Values estimated by a neural network for materials that may not exist (not first-principles results):

[ML-r2SCAN meta-GGA] MoPt4Zn3 (P4/mmm): unscreened plasma energy of the conduction electrons = 5.47 eV
[ML-r2SCAN meta-GGA] Re3LiN6 (P6_3/mcm): unscreened plasma energy of the conduction electrons = 2.43 eV
[ML-r2SCAN meta-GGA] SrCd2Ir2 (I4/mmm): unscreened plasma energy of the conduction electrons = 2.53 eV
[ML-r2SCAN meta-GGA] Cu4Co6SiTe (P6_3/mmc): unscreened plasma energy of the conduction electrons = 3.39 eV
[ML-r2SCAN meta-GGA] ZnFe3 (Cmmm): unscreened plasma energy of the conduction electrons = 5.88 eV
[ML-r2SCAN meta-GGA] In3Mg2Ti3 (P6_3/mcm): unscreened plasma energy of the conduction electrons = 1.92 eV
[ML-r2SCAN meta-GGA] Pt3PdSr2B4 (P-4m2): unscreened plasma energy of the conduction electrons = 4.06 eV
[ML-r2SCAN meta-GGA] Al2AuAgCa (Imm2): unscreened plasma energy of the conduction electrons = 6.19 eV
[ML-r2SCAN meta-GGA] filled skutterudite Ru4CaAs12: unscreened plasma energy of the conduction electrons = 1.65 eV
[ML-r2SCAN meta-GGA] SnGaTi4 (P-6m2): unscreened plasma energy of the conduction electrons = 2.53 eV
[ML-r2SCAN meta-GGA] Al15Cu2Rh3Ca5 (I4mm): unscreened plasma energy of the conduction electrons = 4.18 eV
[ML-r2SCAN meta-GGA] MgIrPt2 (Cmmm): unscreened plasma energy of the conduction electrons = 7.37 eV